## two-layer MoZnTeO₆ slab
ML-r2SCAN+rVV10 results
remark: this method failed a lab check
work of separation: 0.539 J/m^2

## bilayer Nb3Cl8
ML-r2SCAN+rVV10 results
remark: this method failed a lab check
work of separation: 0.232 J/m^2

## two-layer LaI₂ slab
ML-r2SCAN+rVV10 results
remark: this method failed a lab check
work of separation: 0.211 J/m^2

## two-layer Ta₂AgS₄ slab
ML-r2SCAN+rVV10 results
remark: this method failed a lab check
work of separation: 0.404 J/m^2

## two-layer RhTeCl slab
ML-r2SCAN+rVV10 results
remark: this method failed a lab check
work of separation: 0.290 J/m^2

## 2L-TiCl₃ (SG 151)
ML-r2SCAN+rVV10 results
remark: this method failed a lab check
work of separation: 0.187 J/m^2

## two-layer ZrTeSe slab
ML-r2SCAN+rVV10 results
remark: this method failed a lab check
work of separation: 0.295 J/m^2

## two-layer RhI₂ slab
ML-r2SCAN+rVV10 results
remark: this method failed a lab check
work of separation: 0.273 J/m^2

## bilayer TaS4Cl
ML-r2SCAN+rVV10 results
remark: this method failed a lab check
work of separation: 0.259 J/m^2

## two-layer CoNiTe₄ slab
ML-r2SCAN+rVV10 results
remark: this method failed a lab check
work of separation: 0.713 J/m^2

## bilayer Sr(OH)2
ML-r2SCAN+rVV10 results
remark: this method failed a lab check
work of separation: 0.477 J/m^2

## two-layer TiSnSe₄ slab
ML-r2SCAN+rVV10 results
remark: this method failed a lab check
work of separation: 0.306 J/m^2